Estimated by a model fitted to DFT

estimated r2SCAN run on BeO (space group P63mc), vanadium migration by the interstitial mechanism, wurtzite, charge +1 finished: migration barrier = 1.89 eV